# Estimates from a network trained on simulations for materials that may not exist (not calculations)

Ta2Co–ZnO(000-1) interface by ML-DFT (r2SCAN) → interface energy -1.92 J/m2
Ta2Co–InAs(001) interface by ML-DFT (r2SCAN) → interface energy 0.65 J/m2
PtSi–BP(001) interface by ML-DFT (r2SCAN) → interface energy 0.87 J/m2
NbB2–GaAs(001) interface by ML-DFT (r2SCAN) → interface energy 1.38 J/m2
TiAl on AlN(0001) by ML-DFT (r2SCAN) → interface energy 1.73 J/m2
Rh2Ge–O-terminated diamond(111) interface by ML-DFT (r2SCAN) → interface energy -1.64 J/m2
LaRu2 on AlN(0001) by ML-DFT (r2SCAN) → interface energy 1.30 J/m2
Rh2Si–Ga2AsSb(110) interface by ML-DFT (r2SCAN) → interface energy 0.68 J/m2
RhTe2–GaAs(110) interface by ML-DFT (r2SCAN) → interface energy 0.66 J/m2
ZrRh3–CdS(000-1) interface by ML-DFT (r2SCAN) → interface energy 0.01 J/m2
Pt3Si–InAs(110) interface by ML-DFT (r2SCAN) → interface energy 0.53 J/m2
PdH–O-terminated diamond(001) interface by ML-DFT (r2SCAN) → interface energy -2.23 J/m2
WRh3–Si(110) interface by ML-DFT (r2SCAN) → interface energy -0.82 J/m2
NbPtSi–ZnS(110) interface by ML-DFT (r2SCAN) → interface energy 1.40 J/m2
CrSi–4H-SiC(0001) interface by ML-DFT (r2SCAN) → interface energy 2.29 J/m2
ErS–diamond(001) interface by ML-DFT (r2SCAN) → interface energy 3.84 J/m2
Rh2Si–CdSe(0001) interface by ML-DFT (r2SCAN) → interface energy 1.18 J/m2
PtSi–GaN(000-1) interface by ML-DFT (r2SCAN) → interface energy 1.09 J/m2
HfB2–GaSb(110) interface by ML-DFT (r2SCAN) → interface energy 2.01 J/m2
ZrAl3–β-Ga2O3(-201) interface by ML-DFT (r2SCAN) → interface energy -2.59 J/m2
TiGe2–GaAs(001) interface by ML-DFT (r2SCAN) → interface energy 0.92 J/m2
LaSi on CdS(0001) by ML-DFT (r2SCAN) → interface energy -2.05 J/m2
AuCu–BAs(110) interface by ML-DFT (r2SCAN) → interface energy 1.32 J/m2
NiSi2 on InAlP2(001) by ML-DFT (r2SCAN) → interface energy 0.67 J/m2
Hf4CuSi4–c-BN(001) interface by ML-DFT (r2SCAN) → interface energy 3.02 J/m2
Lu–O-terminated diamond(001) interface by ML-DFT (r2SCAN) → interface energy -7.10 J/m2
VRh–6H-SiC(0001) interface by ML-DFT (r2SCAN) → interface energy 0.57 J/m2
NiAl–c-BN(001) interface by ML-DFT (r2SCAN) → interface energy 3.82 J/m2
Cd–AlGaAs2(001) interface by ML-DFT (r2SCAN) → interface energy 0.59 J/m2
Hf4CuSi4 on AlAs(001) by ML-DFT (r2SCAN) → interface energy 0.83 J/m2
YRh on O-terminated diamond(001) by ML-DFT (r2SCAN) → interface energy -6.12 J/m2
Nb3Ge–CdZnTe2(001) interface by ML-DFT (r2SCAN) → interface energy 0.74 J/m2